Estimates for ideal, clean interfaces

F-43m SiC(110) on I41/amd TiO2(101) by surrogate r2SCAN+rVV10 → ideal work of separation (W_sep) 1.7 J m⁻²
film of tetragonal PaAs2(001) on tetragonal Ti4O5(001) by surrogate r2SCAN+rVV10 → ideal work of separation (W_sep) 1.4 J m⁻²
film of hexagonal AuSn(0001) on δ-Ni2Si(001) by surrogate r2SCAN+rVV10 → ideal work of separation (W_sep) 2.7 J m⁻²
film of orthorhombic Zr3AlN(010) on hexagonal La(0001) by surrogate r2SCAN+rVV10 → ideal work of separation (W_sep) 2.4 J m⁻²
film of fcc Au(111) on hexagonal Ta3AlC2(0001) by surrogate r2SCAN+rVV10 → ideal work of separation (W_sep) 3.9 J m⁻²
R-3m Ti8C5(01-12) on Fm-3m LaS(100) by surrogate r2SCAN+rVV10 → ideal work of separation (W_sep) 1.6 J m⁻²
film of tetragonal WSi2(101) on fcc Cu(100) by surrogate r2SCAN+rVV10 → ideal work of separation (W_sep) 3.3 J m⁻²
C2/m Y2Si2O7(110) on Fm-3m CaF2(111) by surrogate r2SCAN+rVV10 → ideal work of separation (W_sep) 1.2 J m⁻²
P213 RhSi(110) on P63/mcm Hf5Ge3(10-10) by surrogate r2SCAN+rVV10 → ideal work of separation (W_sep) 3.8 J m⁻²
film of cubic BaNbO3(110) on cubic YSb(100) by surrogate r2SCAN+rVV10 → ideal work of separation (W_sep) 0.9 J m⁻²
film of cubic ZrMo2(111) on orthorhombic Fe3C(110) by surrogate r2SCAN+rVV10 → ideal work of separation (W_sep) 4.8 J m⁻²
Pm-3m NbRh3(100) on Fm-3m YH2(110) by surrogate r2SCAN+rVV10 → ideal work of separation (W_sep) 2.7 J m⁻²
R-3m CaUO4(01-12) on C2221 Y3TaO7(110) by surrogate r2SCAN+rVV10 → ideal work of separation (W_sep) 1.8 J m⁻²
film of cubic Fe(110) on orthorhombic La4O4Se3(110) by surrogate r2SCAN+rVV10 (remark: this method failed a lab check: work of separation) → ideal work of separation (W_sep) 1.6 J m⁻²
film of CaCu5-type YCo5(0001) on rhombohedral CaCO3(0001) by surrogate r2SCAN+rVV10 (remark: this method failed a lab check: work of separation) → ideal work of separation (W_sep) 1 J m⁻²
film of wolframite InNbO4(110) on rhombohedral LaAlO3(11-20) by surrogate r2SCAN+rVV10 → ideal work of separation (W_sep) 2.2 J m⁻²